Estimates from a network trained on simulations for possibly hypothetical materials (not first-principles results).

Within ML-DFT (r2SCAN), C9Ta7 (Pm-3m) is found to have a T_lum (film thickness 10 nm) of 30.5 %.

Mn3In3Cu2Mo7O26 (P2_1/c) was studied in ML-HSE06, on the structure from r²SCAN, of the electrons alone, at long wavelengths, where its double refraction equals 0.197.